Estimated by a model fitted to DFT

Within surrogate r2SCAN+rVV10, F-43m VFeSb(110) on F-43m CuI(110) is found to have a work of separation W_sep of 1.6 J/m^2.